These calculated values have been blurred a little, so none is exact

Mn on Ga's site next to interstitial F in wurtzite GaN (P63mc) was studied in approximate HSE06 (remark: Mn_Ga–F_i can rearrange into a lower defect; F_i can rearrange into a lower defect), where its complex binding energy (positive if bound) for (Mn$_{\mathrm{Ga}}$-F$_{\mathrm{i}}$)$^{•}$ formed from Mn$_{\mathrm{Ga}}^{•}$ + F$_{\mathrm{i}}^{×}$ equals 1.55 eV.
Within approximate HSE06, the Ta-Mg pair (Ta$_{\mathrm{Zr}}$–Mg$_{\mathrm{Zr}}$) in baddeleyite (zirconium dioxide) is found to have a complex binding energy (positive if bound) for (Mg$_{\mathrm{Zr}}$-Ta$_{\mathrm{Zr}}$)′ formed from Mg$_{\mathrm{Zr}}$′′ + Ta$_{\mathrm{Zr}}^{•}$ of 0.65 eV.